{"compound": "InSb", "space_group": "P6₃mc, hexagonal", "system": "Sn-on-Sb substitution (Sn_{Sb})", "method": "ML-r2SCAN+rVV10 with HSE06 band edges", "remark": "further charges may be stable", "charge-state transition level (0/-) referenced to the VBM [eV]": 0.02}
{"compound": "C₇H₅MgNO₅", "space_group": "P2₁/c, monoclinic", "system": "C vacancy defect (Vac_{C})", "method": "ML-r2SCAN+rVV10 with HSE06 band edges", "remark": "further charges may be stable", "charge-state transition level (0/-) referenced to the VBM [eV]": 3.67}
{"compound": "CeEr₃S₆", "space_group": "P2₁/m, monoclinic", "system": "Ce vacancy defect (Vac_{Ce})", "method": "ML-DFT-HSE06", "remark": "further charges may be stable; 4f levels left out", "charge-state transition level (0/-) referenced to the VBM [eV]": 0.48}
{"compound": "Al₁₀O₁₆Zn", "space_group": "R3m, rhombohedral", "system": "Ca-on-Zn substitution (Ca_{Zn})", "method": "ML-DFT-HSE06", "remark": "further charges may be stable", "charge-state transition level (0/-) referenced to the VBM [eV]": 6.30}
{"compound": "CuNaS", "space_group": "Pnma, orthorhombic", "system": "Br-on-S substitution (Br_{S})", "method": "ML-r2SCAN+rVV10 with HSE06 band edges", "remark": "further charges may be stable", "charge-state transition level (0/-) referenced to the VBM [eV]": 1.93}
{"compound": "icosahedral boron arsenide (AsB₆)", "system": "Si-on-As substitution (Si_{As})", "method": "ML-r2SCAN with HSE06 band edges", "remark": "further charges may be stable", "charge-state transition level (0/-) referenced to the VBM [eV]": 0.65}
{"compound": "SeSiTe", "space_group": "P1, triclinic", "system": "Li-on-Si substitution (Li_{Si})", "method": "ML-DD-RSH-CAM", "remark": "further charges may be stable", "charge-state transition level (0/-) referenced to the VBM [eV]": 0.82}
{"compound": "Hf₃O₁₂SnSr₄", "space_group": "P-1, triclinic", "system": "Li-on-Sr substitution (Li_{Sr})", "method": "ML-DD-RSH-CAM", "remark": "further charges may be stable", "charge-state transition level (0/-) referenced to the VBM [eV]": 1.85}
{"compound": "Al₆O₁₂W", "space_group": "R-3, rhombohedral", "system": "W vacancy defect (Vac_{W})", "method": "ML-r2SCAN with HSE06 band edges", "remark": "further charges may be stable", "charge-state transition level (0/-) referenced to the VBM [eV]": 2.03}
{"compound": "Sr2ZnS3", "space_group": "Pnma", "system": "Pt on Zn's site", "method": "ML-DFT-HSE06", "remark": "further charges may be stable", "charge-state transition level (0/-) referenced to the VBM [eV]": 2.00}
{"compound": "Be2TeSe", "space_group": "I-42d", "system": "As on Se's site", "method": "ML-DFT-HSE06", "remark": "further charges may be stable", "charge-state transition level (0/-) referenced to the VBM [eV]": 0.62}
{"compound": "Au₂O₄Sr", "space_group": "I4₁/a, tetragonal", "system": "N-on-O substitution (N_{O})", "method": "ML-DD-RSH-CAM", "remark": "further charges may be stable", "charge-state transition level (0/-) referenced to the VBM [eV]": 3.15}
{"compound": "Rb₂S", "space_group": "Fm-3m, cubic", "system": "As-on-S substitution (As_{S})", "method": "ML-r2SCAN with HSE06 band edges", "remark": "further charges may be stable", "charge-state transition level (0/-) referenced to the VBM [eV]": 2.31}
{"compound": "CuGeLa₃Se₇", "space_group": "P6₃, hexagonal", "system": "Mg-on-La substitution (Mg_{La})", "method": "ML-r2SCAN+rVV10 with HSE06 band edges", "remark": "further charges may be stable", "charge-state transition level (0/-) referenced to the VBM [eV]": 0.37}
{"compound": "Na6CdCl8", "space_group": "Fm-3m", "system": "S on Cl's site", "method": "ML-DFT-HSE06", "remark": "further charges may be stable", "charge-state transition level (0/-) referenced to the VBM [eV]": 2.53}
{"compound": "AuCu3O2", "space_group": "R-3m", "system": "interstitial O", "method": "ML-r2SCAN with HSE06 band edges", "remark": "further charges may be stable", "charge-state transition level (0/-) referenced to the VBM [eV]": 1.10}